Surrogate-model predictions

crystal  theory  remark  work of separation W_sep [J m⁻²]
HoTl(100)/Ca(100) stack  surrogate r2SCAN+rVV10  -  1.72
NiSb2(010)/trigonal SiO2(10-10) stack  surrogate r2SCAN+rVV10  this method failed a lab check: work of separation  1.58
Ti3Ge(110)/SrTe(100) stack  surrogate r2SCAN+rVV10  this method failed a lab check: work of separation  1.08
LaMg2(111)/Cr3Si(111) stack  surrogate r2SCAN+rVV10  -  3.17
MgAl2C2(10-11)/CuInS2(110) stack  surrogate r2SCAN+rVV10  -  0.9
bcc W(100)/CuMnAs(100) stack  surrogate r2SCAN+rVV10  -  3.9
Pt3Ge2(100)/NaLuS2(0001) stack  surrogate r2SCAN+rVV10  this method failed a lab check: work of separation  0.67
Cu(111)/Rb2Se3(110) stack  surrogate r2SCAN+rVV10  this method failed a lab check: work of separation  0.97
HfN(100)/TiRe(110) stack  surrogate r2SCAN+rVV10  -  3.7
YPt2(110)/PbTe(100) stack  surrogate r2SCAN+rVV10  this method failed a lab check: work of separation  1.41
CrB4(100)/cubic CdSe(100) stack  surrogate r2SCAN+rVV10  this method failed a lab check: work of separation  2.24
AuZn(111)/Ta5N6(0001) stack  surrogate r2SCAN+rVV10  -  2.43
Rh2P(111)/YOF(0001) stack  surrogate r2SCAN+rVV10  this method failed a lab check: work of separation  0.55
NiB(010)/VN(100) stack  surrogate r2SCAN+rVV10  -  2.57
LaPd3(111)/ZrB12(111) stack  surrogate r2SCAN+rVV10  -  3.38
Ti3SiC2(10-12)/IrO2(110) stack  surrogate r2SCAN+rVV10  -  3.44
ThOTe(001)/LiF(100) stack  surrogate r2SCAN+rVV10  -  0.24
Bi2Te3(0001)/LiC(112) stack  surrogate r2SCAN+rVV10  -  0.33
CuAu3(111)/SnO2(101) stack  surrogate r2SCAN+rVV10  this method failed a lab check: work of separation  1.49
TiSi(001)/CuAl2(110) stack  surrogate r2SCAN+rVV10  -  2.35
HfIr3(111)/MnGa(001) stack  surrogate r2SCAN+rVV10  -  4.7
R-3c Ni3C(10-14) on Im-3m Cs(100)  surrogate r2SCAN+rVV10  -  1.13
P63/mmc BaAgSb(0001) on R-3c Fe2O3(0001)  surrogate r2SCAN+rVV10  -  1.5
ZrB2(10-11)/SiC2N4(110) stack  surrogate r2SCAN+rVV10  this method failed a lab check: work of separation  1.15